Surrogate-model predictions

We ran ML-HSE06 on one Ti atom in place of a host Sn atom and substitutional Fe on the Sn site side by side in tetragonal rutile SnO2 and found that its binding energy, neutral complex from neutral partners is 0.15 eV.